Estimates, from a fitted model

Columns: ML-estimated bulk modulus [GPa]; ML-estimated Young modulus [GPa]; ML-estimated Debye temperature [K]; ML-estimated heat conductivity [W m⁻¹ K⁻¹]; ML-estimated melting point [K]
Al1 Se1 = 30.1 45.1 243 14.3 1400
Ag1 Mn1 = 83 95 266 46.7 1300
Ce2 Sn1 = 46.3 62 187 2.06 1800
ErScO3 = 177 230 512 2.78 2400
HgSe0.81S0.19 (F-43m) = 56 39.0 148 0.80 1000
Na0.92Li0.08CdCu2F7 = 59 67 341 1.68 1000
Ba3Y1.8Sc0.2MoO9 = 130 181 436 2.55 2300
DyBi3(BO3)4 = 84 102 347 1.44 1300
Zn2SeBr2O3 = 24.5 32.9 201 1.43 820
Cr0.08Mn0.92W = 254 287 375 12.0 2000
Ag1 As4 F13 = 15.9 19.5 194 0.83 400
Pb0.74Sn0.26S = 42.9 61 200 0.65 1100
Cd2 Ge1 H2 O5 = 68 63 303 3.47 1100
YbMn2 = 67 97 260 4.28 1300
Ge1 O3 Zn1 = 195 176 491 7.2 1600
La1 Ni4 Sb12 = 86 121 271 10.8 1200
C4 Hf3 Ho2 P6 Si4 = 120 194 406 9.5 1900
Al2 Ba1 O7 Y2 (I4/mmm, tetragonal) = 161 244 594 3.76 2100
O1 V7 = 189 172 420 17.1 1900
Mo3Te1.66Sb5.34 = 111 156 287 4.13 1500
Au1 Be1 Cl5 = 11.9 15.7 146 1.50 450
H2 Zn1 = 23.2 39.4 326 5.01 420
O5 Rb6 Te1 = 24.2 27.1 179 0.78 940
LaCa2P2 = 54 82 318 7.3 1900
Cl6 K2 Si1 = 14.3 17.9 198 0.93 700
Cu2.97Ag0.03Sn = 114 121 294 81 1100
O4 Si1 Ti1 (I4_1/a, tetragonal) = 227 276 745 6.5 1500
Co1 Eu4 O7 = 156 155 366 3.81 2000
Eu2 Ge1 S3 = 49.3 72 261 1.42 1500
Ba3Cu1.99Te0.01 = 15.2 17.2 122 1.41 720
Fe4 Lu1 P12 = 155 282 648 8.2 1600
Mo4Fe2S9Se3 = 47.8 68 271 8.3 1200